Surrogate-model predictions

ZnAl2Se4 (100)/KH (100) was studied in ML-r2SCAN+rVV10, where its work of separation equals 0.26 J/m². Within ML-r2SCAN+rVV10, ScRh3 (111)/BiTaO4 (010) (remark: this method failed a lab check: work of separation) is found to have a work of separation of 1.78 J/m². Within ML-r2SCAN+rVV10, PdGe (101)/Nb2B3 (111) is found to have a work of separation of 2.87 J/m². Within ML-r2SCAN+rVV10, Pnnm Pd2B(010) on F-43m AgI(100) (remark: this method failed a lab check: work of separation) is found to have a work of separation of 1.21 J/m². Fddd TiSi2(010) on Pm-3m CsCl(100) was studied in ML-r2SCAN+rVV10 (remark: this method failed a lab check: work of separation), where its work of separation equals 0.63 J/m². Within ML-r2SCAN+rVV10, Cu3Au (111)/Sc2Si2O7 (110) (remark: this method failed a lab check: work of separation) is found to have a work of separation of 0.82 J/m². InN (11-20)/InP (110) was studied in ML-r2SCAN+rVV10, where its work of separation equals 1.25 J/m². Within ML-r2SCAN+rVV10, TiSi (110) (FeB structure) with a Pt3Sn (111) overlayer (remark: this method has passed no lab check, and failed one on pairs that react) is found to have a work of separation of 3.31 J/m². Hf3Si2 (100)/tetragonal GeO2 (100) was studied in ML-r2SCAN+rVV10 (remark: this method failed a lab check: work of separation), where its work of separation equals 2.81 J/m². Within ML-r2SCAN+rVV10, Fm-3m Ag(110) on I4/mmm ZrH2(101) is found to have a work of separation of 1.87 J/m². Within ML-r2SCAN+rVV10, TiRu (100)/RuAs2 (010) (remark: this method failed a lab check: work of separation) is found to have a work of separation of 3.36 J/m². Within ML-r2SCAN+rVV10, F-43m SiC(100) on Fm-3m AgBr(100) is found to have a work of separation of 2 J/m².